Formula  Symmetry  Case  Method  Remark  Result
tetragonal Y2BiO2(101)/fluorite CaF2(111)  -  -  ML-r²SCAN+rVV10 with HSE06 band edges  this method failed a lab check  Schottky barrier height for electrons 2.2 eV
orthorhombic La4Hf2Nb2Te2O11  Pca21  -  ML-r²SCAN+rVV10  -  rigidity modulus 60 GPa
orthorhombic Ru4Al3P(001) slab  Pmmm  -  ML-r2SCAN  -  surface energy σ 2.1 J m⁻²
CuAu(101) in contact with LiF(001) (rock salt structure)  -  -  ML-r²SCAN+rVV10 with HSE06 band edges  -  Schottky barrier height for electrons 6.5 eV
orthorhombic CoP3O9  Pccn  -  ML-r²SCAN+U  without LO-TO splitting  top zone-centre optical mode 1313 cm-1
cubic ZrIrP(110) slab  F-43m  -  ML-r2SCAN  -  surface energy σ 1.8 J m⁻²
triclinic CsAgGa2S2Cl4(100) slab  P1  -  ML-r2SCAN  -  surface energy σ 0.2 J m⁻²
InP/Cd0.375Mg0.625S0.125Se0.875 heterojunction, strained to InP (001)  -  -  ML-HSE06 + SOC  this method failed a lab check  band offset CBM(Cd0.375Mg0.625S0.125Se0.875) − CBM(InP) 0.3 eV
orthorhombic GeTa2Se  Cmcm  -  ML-r2SCAN  -  compression modulus 106 GPa
triclinic CsAcZnSe3  P1  -  ML-r²SCAN and r²SCAN+rVV10  -  εs 10
hexagonal Zr (zirconium)  P63/mmc  dilute Ir solute  ML-r2SCAN  -  E_sol relative to the pure solute element -0.6 eV
Pna21 ZnCl2(010) on Fm-3m PbF2(111)  -  -  ML-r²SCAN+rVV10  this method failed a lab check  interfacial work of separation 0.6 J m⁻²
orthorhombic Au2(SeO3)2(SeO4)  Cmc21  substitutional C impurity at the O site  ML-HSE06  further charges may be stable  (+1/0) CTL above the VBM 1.8 eV
amorphous Hf80Al12Nb8 oxide  -  -  ML-r2SCAN  a learned potential made the glass  static dielectric constant 19
cubic LaAl2 (lanthanum dialuminide)  Fd-3m  -  ML-r2SCAN  -  bulk resistivity at room temperature 50 μΩ cm
Mg3Sc3Al8Ga3Cu4  Cmcm  -  ML-r²SCAN, quasi-harmonic to first order  -  αV/3 at 300 K (r2SCAN) 15 ppm/K